Approximate values from a learned model for materials that may not exist:

1. SrMnO₃ (C2/m): ML-r2SCAN+U average linear thermal expansion coefficient at 300 K 9.0 ppm/K
2. Cr2Co4AlGe (R-3m): ML-r²SCAN average linear thermal expansion coefficient at 300 K 9.2 ppm/K
3. Ba₄SmYMg₂N₆ (P2₁2₁2₁): ML-r2SCAN, quasi-harmonic to first order mean linear thermal expansion coefficient at 300 K from r2SCAN 10.8 ppm/K
4. Rb₃Y₂Zr₂Ga₃₀Pt₃ (Fmmm): ML-r²SCAN average linear thermal expansion coefficient at 300 K 16.6 ppm/K